Q: What does ML-r2SCAN+rVV10 with HSE06 band edges give for Tl (0001) in contact with Nb₂O₅ (111)?
A: The electron Schottky barrier is 0.50 eV.

Task: estimate the ML-r2SCAN+rVV10 result for the Hf (0001)/1L WSi₂N₄ junction.
Answer: unrelaxed work of adhesion 0.31 J m⁻²

Task: estimate the ML-r2SCAN with HSE06's shift result for amorphous Ge–Al–Sn–O (15 at.% Ge, 14.3 at.% Al, 6.4 at.% Sn and 64.3 at.% O) (remark: a learned potential made the glass; this method failed a lab check).
Answer: predicted Tauc gap energy E_T 3.79 eV

Q: What does ML-r2SCAN+rVV10 give for I-4 Cu2ZnSnSe4(100) on R-3c LaAlO3(10-14) (remark: this method failed a lab check)?
A: The work of separation is 0.72 J m⁻².

Q: What does ML-r2SCAN give for the (010) surface of RbH (Ima2)?
A: The γ_surf is 0.18 J m⁻².

Q: What does ML-r2SCAN give for Ag₅Ca₂In₅Se₁₂O₄₈(011) surface (P2/m, no. 10)?
A: The γ_surf is 0.41 J m⁻².

Task: estimate the ML-r2SCAN result for In₃Al₂Pt (P4/mmm, no. 123).
Answer: bulk modulus B 81 GPa

Task: estimate the ML-HSE06 result for Al₄RhBa (Pmma, no. 51).
Answer: predicted band gap E_g 0.00 eV

Q: What does ML-r2SCAN+rVV10 give for Pd (001) in contact with C54-structured TiSi₂ (111) (remark: this method failed a lab check)?
A: The work of separation is 4.33 J m⁻².

Q: What does ML-r2SCAN give for a film of Ni₃Pt on Al₂O₃ (remark: a learned potential made the glass; this method failed a lab check)?
A: The effective metal work function is 4.69 eV.

Task: estimate the ML-DD-r2SCANH with spin-orbit coupling result for BiInCd₂Ge₂N₆ (P2₁, no. 4).
Answer: predicted band gap E_g 1.89 eV

Q: What does ML-PBEsol give for the (0001) surface of Ca3Hf6P8 (P-3m1)?
A: The γ_surf is 0.89 J m⁻².

Q: What does ML-B3LYP give for a neutral O vacancy in HoP5O14 (C2/c) (O-rich)?
A: The defect formation enthalpy ΔH_f is 3.64 eV.

Task: estimate the ML-r2SCAN+rVV10 result for Sc₆BiSe₅(311̄) surface (C2/m, no. 12).
Answer: γ_surf 0.63 J m⁻²

Q: What does ML-r2SCAN give for Nb₄Ca₃O₁₃ (P4/mmm, no. 123)?
A: The predicted band gap E_g is 1.63 eV.

Q: What does ML-HSE06 with spin–orbit coupling give for the junction between HgZnTe (Hg fraction 0.4375) and CdTe, (001) orientation, at the in-plane lattice constant of CdTe (remark: this method failed a lab check)?
A: The CBM of CdTe relative to Hg₀.₄₃₇₅Zn₀.₅₆₂₅Te is 0.35 eV.